Nd3SbO7 [P-1]
functional: ML-r2SCAN
hole effective mass mh*: 3.5 m₀

monoclinic CaO5Si2 [P2_1/c]
functional: ML-r2SCAN
hole effective mass mh*: 8.0 m₀

monoclinic At3SbSr3 [P2_1/c]
functional: ML-r2SCAN+rVV10
hole effective mass mh*: 1.26 m₀

monoclinic B4Cs3GaO9 [P2_1/m]
functional: ML-r2SCAN
hole effective mass mh*: 14.4 m₀

triclinic O6Sr3W2 [P-1]
functional: ML-r2SCAN+U
hole effective mass mh*: 3.3 m₀

rhombohedral Cs4Np2O24Sn3W3 [R-3m]
functional: ML-r2SCAN
hole effective mass mh*: 4.5 m₀

monoclinic ordered Hg0.5Cd0.5Al2Se4 [C2], carriers: holes
functional: ML-HSE06 with spin-orbit coupling where it matters, averaged at 300 K, over all directions
⟨mh*⟩ (HSE06): 1.33 m₀

monoclinic AgBaBiSe3 [P2_1/m]
functional: ML-r2SCAN+rVV10
hole effective mass mh*: 1.21 m₀

NpI2Cl [P2/m]
functional: ML-r2SCAN+rVV10
hole effective mass mh*: 7.0 m₀

hexagonal La4Na3O12Y3 [P6_3mc]
functional: ML-r2SCAN
hole effective mass mh*: 3.6 m₀

orthorhombic Cs2P4SiZn3 [C222]
functional: ML-r2SCAN+rVV10
hole effective mass mh*: 0.72 m₀

triclinic H6N8O5Rh2 [P-1]
functional: ML-r2SCAN+rVV10
hole effective mass mh*: 4.8 m₀